ML estimates

crystal & theory & remark & εs \\
\hline
glassy Ge0.62Si0.38O2 & ML-DFT-r2SCAN & a learned potential made the glass & 4.82 \\